# Surrogate-model predictions for real and hypothetical materials (not simulated directly)

LaMnCo3B in P6/mmm
functional: ML-r2SCAN meta-GGA
bulk modulus B: 131 GPa

LaCrSb3 in Pbcm
functional: ML-r2SCAN meta-GGA
bulk modulus B: 62 GPa